# Output of a DFT surrogate for real and hypothetical materials (not first-principles results)

compound & symmetry & theory & result \\
\hline
tetragonal CeCuSb$_2$ (cerium copper antimonide) & P4$_1$2$_1$2 & ML-r2SCAN & v$_m$ 2.37 km/s \\
tetragonal Y$_4$In$_5$Ge$_2$ (yttrium indium germanide) & I4mm & ML-r2SCAN & reflectance at a wavelength of 650 nm 56.7 % \\